Values estimated by a neural network for materials that may not exist (not first-principles results)

amorphous Ni40Al28Sn26Te6 oxide | ML-r²SCAN with HSE06's shift (remark: a learned potential made the glass; this method failed a lab check) | estimated Tauc gap: 3.35 eV
Ge₁₉Sb₃₀S₅₁ glass | ML-r²SCAN with HSE06's shift (remark: a learned potential made the glass; this method failed a lab check) | estimated Tauc gap: 1.09 eV